Predictions of a model fitted to DFT for known or invented materials (not calculations):

- tetragonal AlGe4 [P4/nbm]: ML-DFT-r2SCAN reflectance (633 nm) 58 %